Surrogate-model predictions

Fm-3m Ir(110) on Pbcn V2C(010) was studied in ML-r2SCAN+rVV10, where its work of separation equals 5.79 J/m². Ta(111) on top of CaZrO<sub>3</sub>(010) was studied in ML-r2SCAN+rVV10 (remark: this method failed a lab check: work of separation), where its work of separation equals 2.48 J/m². Within ML-r2SCAN+rVV10, Pm-3m YPt3(111) on P-62m TaN(10-10) is found to have a work of separation of 4.74 J/m². Within ML-r2SCAN+rVV10, CoGe(001) on top of Ge<sub>4</sub>As<sub>2</sub>Te<sub>7</sub>(0001) (remark: this method failed a lab check: work of separation) is found to have a work of separation of 1.52 J/m².